Estimates for ideal, clean interfaces

{"formula": "NbAs(001) [I4_1md] on an InAs(110) [F-43m] substrate", "xc": "ML-predicted r2SCAN+rVV10", "remark": "this method failed a lab check: work of separation", "interfacial work of separation [J/m²]": 2.54}
{"formula": "P42/ncm AuBr(001) on R-3m CuGaO2(01-12)", "xc": "ML-predicted r2SCAN+rVV10", "interfacial work of separation [J/m²]": 0.31}
{"formula": "F-43m BN(110) on Pnma Cd2GeAs4(001)", "xc": "ML-predicted r2SCAN+rVV10", "interfacial work of separation [J/m²]": 0.44}
{"formula": "Mg(0001) [P6_3/mmc] on a CdSe(0001)A [P6_3mc] substrate", "xc": "ML-predicted r2SCAN+rVV10", "remark": "this method failed a lab check: work of separation", "interfacial work of separation [J/m²]": 1.06}
{"formula": "P21/m TaSe3(001) on Fm-3m GeTe(110)", "xc": "ML-predicted r2SCAN+rVV10", "remark": "this method failed a lab check: work of separation", "interfacial work of separation [J/m²]": 0.41}
{"formula": "interface between Ag(111) and ZrC(001)", "xc": "ML-predicted r2SCAN+rVV10", "remark": "this method has passed no lab check, and failed one on pairs that react", "interfacial work of separation [J/m²]": 1.57}
{"formula": "Cmcm ZrSi(010) on Pnma Ir2Si(001)", "xc": "ML-predicted r2SCAN+rVV10", "interfacial work of separation [J/m²]": 3.84}
{"formula": "CdCl2(0001) [R-3m] on a Ga2Te5(100) [I4/m] substrate", "xc": "ML-predicted r2SCAN+rVV10", "interfacial work of separation [J/m²]": 0.15}